The following values are all machine-learning estimates of the named functional's results, rather than calculations or measurements. Some random noise has been added.

Applied to the Zn_Si substitutional defect at the interface that SiGe(100) forms with Y3Si5 (remark: an idealized interface), estimated DFT (r2SCAN) gives the bulk-to-interface transfer energy (dopant energy at the best interface site minus that in the semiconductor) as about -1.4 eV.
Within the estimated DFT (r2SCAN) approximation, the dopant segregation energy (best interface site relative to the semiconductor interior, negative if the interface is preferred) for sulfur at an interstitial site at the plane of contact between TaIr3 (relaxed from COD 1538001) and Si(100) (remark: an idealized interface) takes the value -1.23 eV.
Q: What is the estimated DFT (r2SCAN) segregation energy for an interstitial titanium atom at the interface of NbPt2 on Si(110) (remark: an idealized interface)? A: about -1.9 eV.
Evaluating the segregation energy (dopant energy at the best interface site minus that inside the semiconductor) for selenium occupying one Si site at the plane of contact between IrO2 (rutile type) and Si(111) (remark: an idealized interface) with estimated DFT (r2SCAN) gives -3.1 eV.
Using estimated DFT (r2SCAN), we find that the dopant segregation energy (positive if the dopant prefers the semiconductor interior to every interface site) for the scandium interstitial at the interface between CoSi2 (fluorite type) and Si(110) (remark: an idealized interface) is -2.28 eV.
In the estimated DFT (r2SCAN) description of an extra nitrogen atom between lattice sites at the boundary between SiGe(100) and a film of Eu (remark: an idealized interface), the dopant segregation energy (positive if the dopant prefers the semiconductor interior to every interface site) is -3.9 eV.
Note that the estimated DFT (r2SCAN) bulk-to-interface transfer energy (dopant energy at the best interface site minus that in the semiconductor) for the VIr3/Ge(100) heterointerface hosting an extra carbon atom between lattice sites (remark: an idealized interface) is -3.2 eV.
Estimated dopant segregation energy for beryllium at a site normally held by Ge at the Ge(100) face beneath a layer of Sc0.9Si0.1O1.55 (remark: an idealized interface; a learned potential made the glass) (estimated DFT (r2SCAN)): -2.22 eV.
Density functional theory with estimated DFT (r2SCAN) puts the minimum segregation energy (interface minus semiconductor interior, at the most favourable site) for the Ru_i defect at the interface between LaH2 and Si(111) (remark: an idealized interface) at -1.4 eV.
We report the estimated DFT (r2SCAN) segregation energy (minimum dopant energy over interface sites minus its energy within the semiconductor) for an interface between RhBi (relaxed from COD 9008914) and Si(100) containing the fluorine interstitial (remark: an idealized interface) as about -0.9 eV.
In the estimated DFT (r2SCAN) description of a substitutional bismuth atom at the interface of Sc0.9Si0.1O1.55 on Ge(100) (remark: an idealized interface; a learned potential made the glass), the segregation energy (energy change on moving the dopant from inside the semiconductor to its most stable interface site) is -0.4 eV.
